Surrogate-model predictions

estimated HSE06 predicts that a Cu interstitial paired with a H atom at an interstitial site in alpha-Al2O3 has a complex binding energy for total charge +4 of -0.96 eV.

surrogate HSE06 predicts that a nearest-neighbor pair of interstitial H and a Cl interstitial in bulk hexagonal BN has a complex binding energy, Cl_i(-1) + H_i(-1) → Cl_i–H_i(-2) of -0.11 eV.

surrogate HSE06 predicts that Mg replacing a Zr atom beside Ca substituting for Zr in monoclinic ZrO2 in P21/c has a E_B (neutral) of 0.97 eV.

estimated HSE06 gives substitutional copper on the hafnium sublattice next to sodium substituting for hafnium in monoclinic HfO2 (remark: shallow levels aren't counted) a transition level above valence band (0/-1) of 0.82 eV.

ML-HSE06 gives Zr substituting for Ga beside La replacing a Ga atom in β-Ga2O3 a binding energy (positive if they attract) (La_Ga(0) + Zr_Ga(+1) → La_Ga–Zr_Ga(+1)) of 0.1 eV.

estimated r2SCAN predicts that Hf(i) carrying total charge +1 in SiC in F-43m (3C) has an activation energy for migration of 1.85 eV.

surrogate HSE06 gives a nearest-neighbor pair of an extra, interstitial O atom and Be in place of one Ga atom in wurtzite GaN a pair binding energy (Be_Ga(0) + O_i(+1) → Be_Ga–O_i(+1)) of 1.66 eV.

ML-predicted HSE06 predicts that B replacing a Ge atom next to substitutional Na on the Ge sublattice in rutile GeO2 has a defect-pair binding energy for B_Ge(-1) + Na_Ge(-3) → B_Ge–Na_Ge(-4) of -0.6 eV.

surrogate HSE06 predicts that a complex of substitutional C on the Si sublattice and an I_O substitution in low quartz (SiO2) (remark: shallow levels aren't counted) has a ε(+1/0) − E_V of 5.55 eV.

ML-predicted HSE06 predicts that the As_Zn-H_i pair in wurtzite ZnO has a binding energy (positive if they attract) (between neutral defects) of 0.14 eV.

ML-predicted HSE06 gives the C interstitial with an extra Ni atom between lattice sites as its nearest neighbour in diamond cubic Si in Fd-3m (remark: shallow levels aren't counted) a +1/0 level relative to the VBM of 0.18 eV.

ML-predicted HSE06 gives a H interstitial beside Sc replacing a Si atom in β-Si3N4 a binding energy (attraction positive) for Sc_Si(-1) + H_i(-1) → Sc_Si–H_i(-2) of -0.18 eV.